{"compound": "LiTaO3 (11−20) (lithium niobate type)/Na (110) interface", "method": "ML-r2SCAN+rVV10", "remark": "this method failed a lab check", "work of separation [J/m²]": 0.80}
{"compound": "Al3Sc(111) on Si2N2O(110) (sinoite structure)", "method": "ML-r2SCAN+rVV10", "remark": "this method failed a lab check", "work of separation [J/m²]": 1.80}
{"compound": "MoB (110) (α-MoB type)/Pd (111) interface", "method": "ML-r2SCAN+rVV10", "remark": "this method failed a lab check", "work of separation [J/m²]": 4.04}
{"compound": "B-terminated AlB2 (10−14) (aluminium diboride type)/Zn (0001) interface", "method": "ML-r2SCAN+rVV10", "remark": "this method failed a lab check", "work of separation [J/m²]": 1.48}
{"compound": "AlN (11−20) (wurtzite type)/Ag (111) interface", "method": "ML-r2SCAN+rVV10", "remark": "this method failed a lab check", "work of separation [J/m²]": 1.19}
{"compound": "W(110) on LiNbO3(11−20) (lithium niobate structure)", "method": "ML-r2SCAN+rVV10", "remark": "this method failed a lab check", "work of separation [J/m²]": 2.18}
{"compound": "MgAl2O4 (001) (spinel type)/Rh (111) interface", "method": "ML-r2SCAN+rVV10", "remark": "this method failed a lab check", "work of separation [J/m²]": 0.99}
{"compound": "B-terminated HfB2 (0001) (aluminium diboride type)/W (110) interface", "method": "ML-r2SCAN+rVV10", "remark": "this method failed a lab check", "work of separation [J/m²]": 6.16}
{"compound": "BaSO4 (100) (baryte type)/Pt3Sn (111) interface", "method": "ML-r2SCAN+rVV10", "remark": "this method failed a lab check", "work of separation [J/m²]": 0.51}
{"compound": "NbB (010) (CrB type)/Re (0001) interface", "method": "ML-r2SCAN+rVV10", "remark": "this method failed a lab check", "work of separation [J/m²]": 4.94}
{"compound": "K(110) on TaB(111) (CrB structure)", "method": "ML-r2SCAN+rVV10", "remark": "this method failed a lab check", "work of separation [J/m²]": 1.08}
{"compound": "Re(0001) on B-ended AlB2(0001) (aluminium diboride structure)", "method": "ML-r2SCAN+rVV10", "remark": "this method failed a lab check", "work of separation [J/m²]": 4.69}
{"compound": "PbO (001) (litharge type)/CuZn (110) interface", "method": "ML-r2SCAN+rVV10", "remark": "this method failed a lab check", "work of separation [J/m²]": 0.53}
{"compound": "HfO2 (111) (baddeleyite structure)/Ce (111) interface", "method": "ML-r2SCAN+rVV10", "remark": "this method failed a lab check", "work of separation [J/m²]": 1.71}
{"compound": "ZnF2 (100) (rutile type)/La (111) interface", "method": "ML-r2SCAN+rVV10", "remark": "this method failed a lab check", "work of separation [J/m²]": 2.47}
{"compound": "Sn(100) on NbN(001) (rock salt structure)", "method": "ML-r2SCAN+rVV10", "remark": "this method failed a lab check", "work of separation [J/m²]": 1.25}